{"compound": "O6 Sr3 W1(1 0 -1) surface", "space_group": "P21/c", "method": "ML-DFT-r2SCAN", "filled surface-state position with respect to the VB maximum [eV]": 0.9}
{"compound": "Co1 Re1 Tb1", "space_group": "P3m1", "method": "ML-DFT-r2SCAN", "unscreened free-electron (Drude) plasma energy [eV]": 3.0}
{"compound": "La2Zr2O5Se2", "space_group": "I4/mmm", "method": "ML-DFT-r2SCAN", "me* in the ab plane [m_0]": 0.5}
{"compound": "InxGa1−xAs (x = 0.625)–InxAl1−xAs (x = 0.4375) heterointerface on Al0.125Ga0.875As(001)", "method": "ML-HSE06+SOC", "estimated Eg(In0.625Ga0.375As) [eV]": 0.6}
{"compound": "Cr1 Ga1 Ti2", "space_group": "P4/mmm", "method": "ML-DFT-r2SCAN", "CIELAB lightness L*": 79}
{"compound": "In2 S4 Sr1", "space_group": "Cccm", "method": "ML-r²SCAN+rVV10", "elastic stiffness C66 [GPa]": 25}
{"compound": "Bi3 Pd4 Sb1 Sr2", "space_group": "P-4m2", "method": "ML-DFT-r2SCAN", "imaginary dielectric function ε2 (interband only) at 1.5 eV": 15}
{"compound": "Sr(111) on Zr-ended CaZrO3(010) (orthorhombic perovskite structure)", "method": "ML-r²SCAN+rVV10", "remark": "this method failed a lab check", "work of adhesion (capped at twice the metal surface energy) [J m-2]": 0.9}
{"compound": "Ti3 Y1(0001) surface", "space_group": "R-3m", "method": "ML-DFT-r2SCAN", "average surface stress (fxx + fyy)/2 (positive in tension) [N/m]": 1.4}
{"compound": "In5 Mg4 Pd2", "space_group": "P2/m", "method": "ML-DFT-r2SCAN", "E_form (SOC) [eV per atom]": -0.3}
{"compound": "Co3O2F2", "space_group": "Pmma", "method": "ML-r²SCAN+U", "d ln M/d ln V": 0.1}
{"compound": "F6 Na2 Pd1", "space_group": "P-4", "method": "ML-DFT-r2SCAN", "ωLO,max at Γ [cm^-1]": 642}
{"compound": "I1 Sb1 Se2 Sr1", "space_group": "P21/m", "method": "ML-DFT-HSE06", "estimated band gap including spin-orbit coupling [eV]": 1.8}
{"compound": "F14 Ho1 Ir1 Mg1 Ta1", "space_group": "Cccm", "method": "ML-DFT-r2SCAN", "IR intensity of the most intense mode [km/mol]": 1009}
{"compound": "Cr1 Mg2 N4 Zn1", "space_group": "I-42m", "method": "ML-DFT-r2SCAN", "maximum g33 over all directions [mV m/N]": 28}
{"compound": "B1 Gd1 Ge1 O5", "space_group": "P31", "system": "B_Ge", "method": "ML-r²SCAN with HSE06 band edges", "remark": "further charges may be stable", "trap depth Ec − Et (0/+) [eV]": 5.2}
{"compound": "Mo1 Np12 O48 Pb7", "space_group": "P1", "method": "ML-DFT-r2SCAN", "energy of cohesion [eV per atom]": 5.7}
{"compound": "Cd3 Li1 Sb1 Te8 Zn3", "space_group": "R-3m", "method": "ML-r²SCAN+rVV10", "density of states effective mass for electrons [m_0]": 0.4}
{"compound": "F5 Ga1 Na1 Rb1", "space_group": "C2/c", "method": "ML-DFT-HSE06", "estimated lowest direct bandgap [eV]": 8.2}
{"compound": "As3 Pt3 Sb2 Sr1", "space_group": "P63/mmc", "method": "ML-DFT-r2SCAN", "elastic stiffness C11 [GPa]": 159}
{"compound": "Ge1 Hf2 Sr1", "space_group": "P4/nmm", "method": "ML-DFT-r2SCAN", "reflectance at the dip [%]": 37}
{"compound": "Cl1 Ga1 Mg1 S2", "space_group": "P321", "method": "ML-r²SCAN+rVV10 shifted to the HSE06 gap", "birefringence (λ = 589 nm)": 0.06}
{"compound": "K1 La1 Na1 Nb1 O5", "space_group": "P4/nmm", "method": "ML-DFT-HSE06", "electronic dipole polarizability [Å³ per formula unit]": 14}
{"compound": "Ba3Nb4Pb13", "space_group": "Pm-3n", "method": "ML-DFT-r2SCAN", "imaginary dielectric function ε2 (interband only) at 3 eV": 15}
{"compound": "Be1 Cu3 Mn4 O12", "space_group": "Pmc21", "method": "ML-r²SCAN+U", "saturation magnetization [T]": 0.46}
{"compound": "F5 K2 Mo1", "space_group": "C2/c", "method": "ML-r²SCAN+U shifted to the HSE06 gap", "Abbe coefficient": 59}
{"compound": "Ir5 Pt1 Ti2", "space_group": "Pbam", "method": "ML-DFT-r2SCAN", "product of resistivity and electron mean free path along the least favourable axis [×10⁻¹⁶ Ω m²]": 14}
{"compound": "Ag21 As7 Au2 S3 Se28", "space_group": "I-42m", "method": "ML-DFT-HSE06", "estimated lowest direct bandgap [eV]": 0.8}
{"compound": "ThNiAs", "space_group": "P213", "method": "ML-DFT-r2SCAN", "imaginary dielectric function ε2 (interband only) at 1.25 eV": 20}
{"compound": "F24 Mg3 Mn4 Sc4 Zn1", "space_group": "P2/m", "method": "ML-r²SCAN+U shifted to the HSE06 gap", "absorption coefficient at 589 nm from direct transitions [per μm]": 0}
{"compound": "Co1 Si1 Ta1", "space_group": "F-43m", "method": "ML-DFT-r2SCAN", "estimated volume deformation potential of the minimum direct band gap [eV]": -0.7}
{"compound": "As4 S1 Sc4 Se3", "space_group": "P3", "method": "ML-r²SCAN and HSE06", "electronic dipole polarizability [Å³ per formula unit]": 45}